Estimates from a network trained on simulations for possibly hypothetical materials.

1. amorphous Al63C29Si8 oxide: ML-r2SCAN+rVV10 (remark: a learned potential made the glass) average nearest-neighbor bond length 1.700 Å
2. a-Zn0.59Si0.3Zr0.11O1.41: ML-r2SCAN+rVV10 (remark: a learned potential made the glass) average nearest-neighbor bond length 1.908 Å
3. a-Ga0.34Zn0.34In0.32O1.33: ML-r2SCAN+rVV10 (remark: a learned potential made the glass) average nearest-neighbor bond length 2.018 Å
4. a-Ga0.14Se0.86: ML-r2SCAN+rVV10 (remark: a learned potential made the glass) average nearest-neighbor bond length 2.389 Å
5. a-SiYCaOxNy (Si:Y:Ca = 36:32:32, O:N = 50:50): ML-r2SCAN+rVV10 (remark: a learned potential made the glass) average nearest-neighbor bond length 2.208 Å
6. a-Ge0.22Te0.48Se0.3: ML-r2SCAN+rVV10 (remark: a learned potential made the glass) average nearest-neighbor bond length 2.564 Å
7. amorphous Sn77Ca10Si7Fe6 oxide: ML-r2SCAN+rVV10 (remark: a learned potential made the glass) average nearest-neighbor bond length 2.083 Å
8. a-Hf0.48Si0.25Zr0.16Ge0.11O2: ML-r2SCAN+rVV10 (remark: a learned potential made the glass) average nearest-neighbor bond length 1.989 Å
9. amorphous La56B28Al16 oxynitride with 50% N: ML-r2SCAN+rVV10 (remark: a learned potential made the glass) average nearest-neighbor bond length 2.282 Å
10. amorphous Al42Y24Hf18Si16 oxide: ML-r2SCAN+rVV10 (remark: a learned potential made the glass) average nearest-neighbor bond length 2.001 Å
11. a-La0.51Nb0.32Ta0.17O1.99: ML-r2SCAN+rVV10 (remark: a learned potential made the glass) average nearest-neighbor bond length 2.281 Å
12. a-Ga0.75Zn0.12Ti0.13O1.505: ML-r2SCAN+rVV10 (remark: a learned potential made the glass) average nearest-neighbor bond length 1.903 Å
13. a-Nb0.79N0.21: ML-DFT (r2SCAN) (remark: a learned potential made the glass) average nearest-neighbor bond length 2.865 Å
14. a-Ge0.29As0.17Se0.24S0.3: ML-r2SCAN+rVV10 (remark: a learned potential made the glass) average nearest-neighbor bond length 2.347 Å
15. Ti0.71Zr0.29 metallic glass: ML-DFT (r2SCAN) (remark: a learned potential made the glass) average nearest-neighbor bond length 2.975 Å
16. amorphous Sb57Zn28Sn15 oxide: ML-r2SCAN+rVV10 (remark: a learned potential made the glass) average nearest-neighbor bond length 2.008 Å
17. amorphous Ge43Sb33Te22Se2: ML-r2SCAN+rVV10 (remark: a learned potential made the glass) average nearest-neighbor bond length 2.685 Å
18. amorphous Sb27Ge13In18Te42: ML-r2SCAN+rVV10 (remark: a learned potential made the glass) average nearest-neighbor bond length 2.855 Å
19. a-Ba0.69O0.09H0.22 (1.941 g/cc): ML-r2SCAN+rVV10 (remark: a learned potential made the glass) average nearest-neighbor bond length 2.951 Å
20. a-Si0.7Mg0.3O1.7: ML-r2SCAN+rVV10 (remark: a learned potential made the glass) average nearest-neighbor bond length 1.752 Å
21. a-Si0.65Zr0.21B0.14O1.93: ML-r2SCAN+rVV10 (remark: a learned potential made the glass) average nearest-neighbor bond length 1.709 Å
22. amorphous Fe63Ag16B21: ML-DFT (r2SCAN) (remark: a learned potential made the glass) average nearest-neighbor bond length 2.522 Å
23. a-Si–C–N (33 at.% Si, 36 at.% C and 31 at.% N, 2.588 g/cc): ML-r2SCAN+rVV10 (remark: a learned potential made the glass) average nearest-neighbor bond length 1.705 Å
24. a-SiZrPOxNy (Si:Zr:P = 60:24:16, O:N = 66:34): ML-r2SCAN+rVV10 (remark: a learned potential made the glass) average nearest-neighbor bond length 1.812 Å